ML estimates for materials that may not exist (not simulated directly):

Compound  Theory  Remark  Schottky barrier Φ_n [eV]
TaSi2/c-BN(001)  ML-r2SCAN with HSE06 band edges  this method failed a lab check  2.9
NiZn/O-terminated diamond(001)  ML-r2SCAN with HSE06 band edges  this method failed a lab check  3.4
ScRh on InGaP2(001)  ML-r2SCAN with HSE06 band edges  this method failed a lab check  0.6
SrSi/ZnO(0001)  ML-r2SCAN with HSE06 band edges  this method failed a lab check  -0.8
Lu5Si3/Ge(111)  ML-r2SCAN with HSE06 band edges  this method failed a lab check  0.4
NbAl3 on ZnSe(110)  ML-r2SCAN with HSE06 band edges  this method failed a lab check  0.6
AuSb2 on InGaP2(001)  ML-r2SCAN with HSE06 band edges  this method failed a lab check  1.0
Ta3Au on ZnO(000-1)  ML-r2SCAN with HSE06 band edges  this method failed a lab check  0.2
YGa/Ge(111)  ML-r2SCAN with HSE06 band edges  this method failed a lab check  0.5
Fe3Si on Si(001), with segregated Sb  ML-r2SCAN with HSE06 band edges  this method failed a lab check  0.4
Ho/4H-SiC(0001)  ML-r2SCAN with HSE06 band edges  this method failed a lab check; 4f levels left out  1.2
TaB/GaN(000-1)  ML-r2SCAN with HSE06 band edges  this method failed a lab check  0.2
TaV2 on AlSb(001)  ML-r2SCAN with HSE06 band edges  this method failed a lab check  1.0
HfW2/AlN(000-1)  ML-r2SCAN with HSE06 band edges  this method failed a lab check  1.2
Os/4H-SiC(0001)  ML-r2SCAN with HSE06 band edges  this method failed a lab check  2.1
PtCoO2 on diamond(110)  ML-r2SCAN with HSE06 band edges  this method failed a lab check  3.5
PtIn2 on GaN(10-10)  ML-r2SCAN with HSE06 band edges  this method failed a lab check  1.4
Ti2Cu3/β-Ga2O3(-201)  ML-r2SCAN with HSE06 band edges  this method failed a lab check  -0.2
Ti2AlC/Ge(110)  ML-r2SCAN with HSE06 band edges  this method failed a lab check  0.4
Y/6H-SiC(0001)  ML-r2SCAN with HSE06 band edges  this method failed a lab check  0.9
CaGe/InGaAs2(110)  ML-r2SCAN with HSE06 band edges  this method failed a lab check  -0.3
TaC on Ge(111)  ML-r2SCAN with HSE06 band edges  this method failed a lab check  0.6
TiTe/α-Ga2O3(11-20)  ML-r2SCAN with HSE06 band edges  this method failed a lab check  0.1
Zr5Te4/Si(111)  ML-r2SCAN with HSE06 band edges  this method failed a lab check  0.4
LaRu2/Ge(110)  ML-r2SCAN with HSE06 band edges  this method failed a lab check  0.6
RhIn/Si(001), with interfacial Ga  ML-r2SCAN with HSE06 band edges  this method failed a lab check  0.7
PtBi2/AlGaSb2(001)  ML-r2SCAN with HSE06 band edges  this method failed a lab check  0.6
Zr5Si3/diamond(110)  ML-r2SCAN with HSE06 band edges  this method failed a lab check  4.3
ZrCr2/Ga2AsSb(110)  ML-r2SCAN with HSE06 band edges  this method failed a lab check  0.1
Pt2Sn3 on ZnSe(001)  ML-r2SCAN with HSE06 band edges  this method failed a lab check  1.1
Ru2P/InGaAs2(001)  ML-r2SCAN with HSE06 band edges  this method failed a lab check  0.0
MoN on Ge(110)  ML-r2SCAN with HSE06 band edges  this method failed a lab check  0.6